Estimates, from a fitted model

ML-estimated Debye temperature [kelvin]:
Ni0.02Pd0.98: 280
Gd3Ge3Ni7: 300
LuSnPd: 250
Ca2IrSi3: 370
TaVP: 430
Pr4Hf3Mo6O30: 330
Ir0.225C0.675Er0.84S: 270
ScNbCo2Pt: 310
TiNi2Si: 370
Mn3B8Nb7: 700
V2SbC: 400
Ba0.85Ir4As6.24Sb5.76: 280
Dy0.98Er0.02Sb: 240
Nd5O4(GeO3)2Cl3: 350
cubic Ir0.58Ni0.36Se1.95Sm0.05 (Pa-3, cubic): 240
SmFe2C2: 450
Y0.34Ba0.51Rh4As12: 330
Mg(MnO)6: 500
W0.01Pt0.99: 230
I4/mmm LaYbSi: 220
tetragonal Zr2Ni0.44Fe0.56 (I4/mcm, tetragonal): 240
YSi2Pd3: 320
Pd8Ni5: 330
cubic CrGaFeOs (F-43m, cubic): 370
TaGe2Rh2: 280
Sr2CuTe0.51Mo0.49O6: 410
Ba0.75Sr0.25Pb3: 130
Pt0.05Ba2.59SiTe2: 170
Ti4Pd2O: 310
tetragonal Mg2TiIr5B2 (P4/mbm, tetragonal): 360
Rb6Ca3Mn6As8: 220
La3SeBi5: 160